# Learned estimates of DFT results for possibly hypothetical materials (not simulated directly)

## iridium disulphide (space group Pnma, no. 62)
ML-r²SCAN results
hole mass: 1.34 m_e

## In3AlN4(010) surface (space group Pmn21, no. 31)
an ML model of the study of adsorption in HSE06 (starting from r2SCAN+rVV10's structures) results
adsorption energy of O by HSE06: 2.14 eV

## amorphous As26Sb7S57Te10
an ML model of a learned potential results
density: 3.48 g/cm³

## amorphous Co69Fe9B22
ML-r²SCAN results
remark: a learned potential made the glass; the modulus is about 15% above a fully relaxed glass's
Young's modulus: 184 GPa